Surrogate-model predictions

{"formula": "Nb₃Si₂(110)/Si(110)", "xc": "ML-r2SCAN+rVV10", "remark": "this method failed a lab check: work of separation", "work of separation W_sep [J/m^2]": 3.67}
{"formula": "P6222 TaGe2(10-11) on Cmcm ZrSi2(010)", "xc": "ML-r2SCAN+rVV10", "work of separation W_sep [J/m^2]": 3.16}
{"formula": "Im-3m Fe(110) on Pbam Bi2Al4O9(100)", "xc": "ML-r2SCAN+rVV10", "remark": "this method failed a lab check: work of separation", "work of separation W_sep [J/m^2]": 0.45}
{"formula": "P-3m1 Sb2Te(0001) on Pmmn TaNi3(001)", "xc": "ML-r2SCAN+rVV10", "work of separation W_sep [J/m^2]": 2.38}
{"formula": "Ru₅Si₃(110)/Pd(110)", "xc": "ML-r2SCAN+rVV10", "work of separation W_sep [J/m^2]": 4.64}
{"formula": "ZrRu(100)/Lu(101̄1)", "xc": "ML-r2SCAN+rVV10", "work of separation W_sep [J/m^2]": 5.17}
{"formula": "Si(111)/K₃P(0001)", "xc": "ML-r2SCAN+rVV10", "work of separation W_sep [J/m^2]": 0.87}
{"formula": "RuO₂(110)/CoSi₂(110)", "xc": "ML-r2SCAN+rVV10", "work of separation W_sep [J/m^2]": 2.82}
{"formula": "Nb₄O₅(201)/HfSe₂(0001)", "xc": "ML-r2SCAN+rVV10", "remark": "this method failed a lab check: work of separation", "work of separation W_sep [J/m^2]": 0.65}
{"formula": "TiIr₃(110)/Ca₃GeO(121)", "xc": "ML-r2SCAN+rVV10", "remark": "this method failed a lab check: work of separation", "work of separation W_sep [J/m^2]": 2.63}
{"formula": "Na₂HgO₂(001)/ScVO₄(110)", "xc": "ML-r2SCAN+rVV10", "work of separation W_sep [J/m^2]": 0.37}
{"formula": "ZrSiSe(001)/Nb₂Se₃(101̄)", "xc": "ML-r2SCAN+rVV10", "work of separation W_sep [J/m^2]": 0.3}
{"formula": "LaN(100)/PtGeSe(010)", "xc": "ML-r2SCAN+rVV10", "work of separation W_sep [J/m^2]": 0.93}
{"formula": "V₃B₄(112)/YCu₅(112̄1)", "xc": "ML-r2SCAN+rVV10", "work of separation W_sep [J/m^2]": 3.57}
{"formula": "ScB₂(101̄1)/W₂C(101)", "xc": "ML-r2SCAN+rVV10", "work of separation W_sep [J/m^2]": 4.04}
{"formula": "ZrW₂(110)/Sc₃InN(110)", "xc": "ML-r2SCAN+rVV10", "work of separation W_sep [J/m^2]": 3}